Estimates for ideal, clean interfaces

compound	theory	remark	ideal work of separation [J/m2]
trigonal NiTe2(0001)/CsCl-type TbMg(100) stack	ML-r²SCAN+rVV10	-	2.66
Zn(0001) on LaAlO3(10−10) (rhombohedral perovskite structure)	ML-r²SCAN+rVV10	this method failed a lab check: a work of adhesion's change between two substrates	0.67
hexagonal CaP(10-10)/monoclinic Ta2O5(100) stack	ML-r²SCAN+rVV10	-	1.43
cubic LaAlO3(100)/hexagonal MgTe(11-20) stack	ML-r²SCAN+rVV10	-	0.95
Zn(0001) on Zr-ended SrZrO3(010) (orthorhombic perovskite structure)	ML-r²SCAN+rVV10	this method failed a lab check: a work of adhesion's change between two substrates	0.81
face-centered cubic Pd(100)/tetragonal PrOI(001) stack	ML-r²SCAN+rVV10	this method failed a lab check: work of separation	0.74
tetragonal VNi3(001)/B1 NdS(100) stack	ML-r²SCAN+rVV10	-	2.48
MgWO4(−111)/Bi(0001) interface	ML-r²SCAN+rVV10	this method failed a lab check: a work of adhesion's change between two substrates	0.33